In place of calculations or measurements, all entries below give a machine-learned model's estimate of what the named method would yield. Some random noise has been added.

The surrogate r2SCAN result for the work of separation (relaxed separated slabs minus the joined interface, per unit area, with the impurity on its preferred side) of ruthenium(0001)/Zr-terminated calcium zirconate (010) with 13.5 atoms/nm² of oxygen between film and substrate (remark: not checked against measurements) is 0.5 J m-2.
The surrogate r²SCAN+rVV10 functional places the relaxed work of adhesion for a film of silver(111) on lanthanum aluminate (10-14) with a sheet density of 9.9e14 hydrogen atoms per cm² at the interface (remark: this method failed a lab check: a work of adhesion's change between two substrates) at 0.69 J m-2.
For the fluorine interstitial attached to a single As3V defect in diamond cubic Si (Fd-3m), we find the surrogate HSE06 incremental binding energy (separate cluster and interstitial minus the combined complex, all neutral) to be 2.8 eV.
Using surrogate HSE06, we find that the binding energy of the complex (isolated defects minus complex) for neutral pair from neutral constituents for a pair made of the zinc self-interstitial and a lithium interstitial defect in indium gallium zinc oxide InGaZnO4 (#10, ordered mixed crystal) is 0.3 eV.
Here the work of adhesion (energy per area to part the interface into relaxed surfaces, leaving the impurity where the energy is lower) for an interface holding 2.6 atoms/nm² of sulfur between lanthanum(001) and gallium nitride (11-20) (remark: not checked against measurements) is given by surrogate r2SCAN as 2.1 J m-2.
The entry for a pair made of interstitial C and a substitutional Be impurity at the Ge site (C(i)–Be(Ge)) in zinc blende SiGe (F-43m, #216, an ordered alloy) records the surrogate HSE06 binding energy (positive if they attract) (between neutral defects) as 2.1 eV.
In the surrogate HSE06 description of tungsten at an interstitial site next to nitrogen substituting for oxygen (W$_{i}$–N$_{O}$) in fluorite CeO$_2$, the E$_b$ (neutral defects, positive = bound) is 2.18 eV.
Next is a layer of gallium(010) on a substrate of beryllium oxide (11-20) with nitrogen at 2.0 atoms per nm² sandwiched between them (remark: this method failed a lab check: a work of adhesion's change between two substrates), where surrogate r²SCAN+rVV10 puts the relaxed adhesion energy (work per area to split the interface, minimized over which surface keeps the impurity) at 0.5 J m-2.
The surrogate HSE06 number for the pairing energy for neutral defects (positive if bound) of Br on O's site next to Mg on Ti's site in rutile TiO2 (P42/mnm) is about 3.9 eV.
Method: surrogate r2SCAN; property: minimum segregation energy (interface minus semiconductor interior, at the most favourable site); structure: an interface between tin and germanium(100) containing beryllium on the Ge sublattice (remark: an idealized interface); value: about -0.28 eV.
